Crystal  Symmetry  System  Theory  Diffusion energy barrier [eV]
Cd4TeS3  P-43m  Cd vacancy diffusion, ion charge: 2, path: the easiest  ML-HSE06 on a learned potential's paths  0.78
calcium iron oxide (Ca2Fe2O5)  Ima2  Ca vacancy diffusion, ion charge: 2, path: the easiest  ML-HSE06 on a learned potential's paths  1.29
gallium indium phosphide (GaInP2)  P-4m2  In_i migration, ion charge: 3, path: the easiest  ML-HSE06 on a learned potential's paths  0.85
Sr3RhZn3 intermetallic  Cm  Zn_i migration, path: the easiest  ML-r2SCAN on a learned potential's paths  0.36
FeOF  Pm  F migration by the vacancy mechanism, charge: -1, path: the easiest  ML-r2SCAN on a learned potential's paths  0.70
radium titanium oxide (RaTi2O5)  P-1  Ra vacancy diffusion, ion charge: 2, path: the easiest  ML-HSE06 on a learned potential's paths  2.00
Ca4Zn2Si3Sn3N12  R3  Zn_i migration, ion charge: 2, path: the easiest  ML-r2SCAN on a learned potential's paths  0.62
aluminum niobium oxide (AlNbO3)  Cm  O vacancy diffusion, ion charge: -2, path: the easiest  ML-r2SCAN on a learned potential's paths  1.72